Approximate values from a learned model for known or invented materials.

Mg5Pt4In [P4/mmm]
functional: ML-DFT-r2SCAN
intrinsic resistivity at 300 K: 6.5 μΩ cm

CaPtIn [P-62m]
functional: ML-PBEsol + SOC
intrinsic resistivity at 300 K: 28.1 μΩ cm

Mn5Al2V5 [Cmmm]
functional: ML-DFT-PBEsol
intrinsic resistivity at 300 K: 50 μΩ cm

Ti18Ge6Rh2N11 [Pmmn]
functional: ML-DFT-r2SCAN
intrinsic resistivity at 300 K: 62 μΩ cm

TaNi4Be [P4/nmm]
functional: ML-DFT-r2SCAN
intrinsic resistivity at 300 K: 16.2 μΩ cm

Mg4Cu3Ag [P4/mmm]
functional: ML-DFT-r2SCAN
intrinsic resistivity at 300 K: 4.55 μΩ cm

V2Ni [I4/mcm]
functional: ML-DFT-r2SCAN
intrinsic resistivity at 300 K: 73 μΩ cm

Ta3HgS [Pnma]
functional: ML-DFT-r2SCAN
intrinsic resistivity at 300 K: 98 μΩ cm

Cs2YO2 [P-3m1]
functional: ML-DFT-r2SCAN
intrinsic resistivity at 300 K: 15.6 μΩ cm

Nb20Pt3Au9 [I4/mcm]
functional: ML-DFT-r2SCAN
intrinsic resistivity at 300 K: 126 μΩ cm

La2Mg3SnRh6 [P6mm]
functional: ML-DFT-r2SCAN
intrinsic resistivity at 300 K: 29.4 μΩ cm

Ca10Zr2Zn3Rh3 [Amm2]
functional: ML-DFT-PBEsol
intrinsic resistivity at 300 K: 88 μΩ cm